Estimates for ideal, clean interfaces

Compound, Functional, Remark, Work of separation [J/m²]
zircon-type NbBO₄ (100) on top of tetragonal ZnSiAs₂ (101), ML-estimated r2SCAN+rVV10, -, 0.7
Cmcm YGe3(021) on P63/mmc CrSb(0001), ML-estimated r2SCAN+rVV10, -, 1.9
β-MoTe₂ (001) on top of tetragonal La₂O₂Te (101), ML-estimated r2SCAN+rVV10, this method failed a lab check: work of separation, 0.5
orthorhombic GaO₂H (100) on top of rhombohedral BiAlO₃ (112̄0), ML-estimated r2SCAN+rVV10, -, 1.9
α-Al (100) on top of cubic Li₂AgSb (100), ML-estimated r2SCAN+rVV10, this method failed a lab check: work of separation, 1.2
orthorhombic RuB₂ (001) on top of rhombohedral Zr₃O (0001), ML-estimated r2SCAN+rVV10, -, 4.5
cubic NbN (100) on top of face-centered cubic Pd (100), ML-estimated r2SCAN+rVV10, -, 3.1
F-43m TiNiSn(110) on P2/c ScTaO4(110), ML-estimated r2SCAN+rVV10, -, 1.3
Pm-3m YMg(100) on I41/amd Sn(100), ML-estimated r2SCAN+rVV10, -, 2.3
hexagonal LaCu₂ (101̄1) on top of tetragonal MnPd (110), ML-estimated r2SCAN+rVV10, -, 2.6
cubic MgAu (111) on top of trigonal Ni₂In₃ (011̄1), ML-estimated r2SCAN+rVV10, -, 1.9
cubic La (111) on top of TiO₂ (110) [P4₂/mnm], ML-estimated r2SCAN+rVV10, this method failed a lab check: work of separation, 2.7
C2/m Sr2Ru3O10(100) on Pmmn Cu3Sn(100), ML-estimated r2SCAN+rVV10, -, 1.3
orthorhombic ScGe₂ (021) on top of B32 LiGa (111), ML-estimated r2SCAN+rVV10, -, 1.4
cubic TiW (110) [bcc (110)] on top of body-centered cubic Na (110), ML-estimated r2SCAN+rVV10, -, 1.3
B2 PrHg (100) on top of MoSi2-type OsAl₂ (001), ML-estimated r2SCAN+rVV10, this method failed a lab check: work of separation, 2.4
orthorhombic Cu₃Sn (100) on top of Cu3Au-type NbIr₃ (111), ML-estimated r2SCAN+rVV10, -, 4.1
CsCl-type ErMg (110) on top of 413 MAX phase AlTi₄N₃ (0001), ML-estimated r2SCAN+rVV10, -, 3.2
hexagonal Hf (0001) on top of cubic YB₆ (110), ML-estimated r2SCAN+rVV10, -, 4.4
monoclinic TaSb₂ (201̄) on top of triclinic HfZrO₄ (001) [baddeleyite (001)], ML-estimated r2SCAN+rVV10, this method failed a lab check: work of separation, 0.9
Pm-3m TiRe(100) on Fd-3m SrPd2(100), ML-estimated r2SCAN+rVV10, -, 3.2
I4/m Ti4O5(101) on Pna21 BiInO3(010), ML-estimated r2SCAN+rVV10, this method failed a lab check: work of separation, 3.5
orthorhombic Pd₃Te₂ (010) on top of hexagonal TiSe (101̄0), ML-estimated r2SCAN+rVV10, -, 1.5
cubic TmMg (110) on top of cubic SrPd₂ (110), ML-estimated r2SCAN+rVV10, -, 2.9